According to ML-DFT-PBEsol, the LiPd$_{2}$Ga(101) surface in P4/mmm has a surface energy of 1.4 J/m2.
At the ML-DFT-r2SCAN level, the (001) surface of Ti4Ga2C in Pbam shows a surface energy of 2.1 J/m2.
According to ML-DFT-PBEsol, the SrTl$_{2}$S$_{4}$(211) surface in Fd$\bar{3}$m has a surface energy of 0.3 J/m2.
At the ML-DFT-r2SCAN level, the (210) surface of In4As3P in Pmn21 shows a surface energy of 0.6 J/m2.
At the ML-DFT-r2SCAN level, lithium aluminum selenide (001) in P4̄m2 shows a surface energy of 0.5 J/m2.
At the ML-DFT-r2SCAN level, the (100) surface of Ba2PtGe3 in Fmmm shows a surface energy of 0.8 J/m2.
According to ML-DFT-r2SCAN, the LiAc$_{2}$AgO$_{4}$(10$\bar{1}$) surface in P$\bar{1}$ has a surface energy of 0.7 J/m2.
According to ML-DFT-r2SCAN, the In$_{4}$Ga$_{2}$(NH$_{2}$)(OH)$_{2}$F$_{7}$(02$\bar{1}$) surface in P1 has a surface energy of 0.4 J/m2.
At the ML-r2SCAN+U level, the Zn$_{3}$FeO$_{4}$(120) surface in Pmn2$_{1}$ shows a surface energy of 1.0 J/m2.
According to ML-DFT-r2SCAN, the Ti$_{3}$Ir$_{8}$(10$\bar{1}$) surface in C2/m has a surface energy of 2.9 J/m2.
According to ML-DFT-r2SCAN, the SrHg$_{8}$Cd$_{7}$O$_{16}$(20$\bar{1}$) surface in C2/m has a surface energy of 0.4 J/m2.
At the ML-DFT-r2SCAN level, the (110) surface of Be3InAsTe3 in Pmn21 shows a surface energy of 0.4 J/m2.
According to ML-r2SCAN+U+rVV10, the Na$_{3}$CuCl$_{6}$(001) surface in P1 has a surface energy of 0.2 J/m2.
At the ML-r2SCAN+rVV10 level, the AgZnInS$_{3}$(24$\bar{1}$) surface in Cm shows a surface energy of 0.6 J/m2.
According to ML-r2SCAN+rVV10, the Na$_{7}$Hg$_{5}$(100) surface in C2/m has a surface energy of 0.4 J/m2.
At the ML-DFT-r2SCAN level, the (001) surface of lanthanum europium dysprosium silicide (La₃Eu₆DySi₆) in Pmmm shows a surface energy of 0.7 J/m2.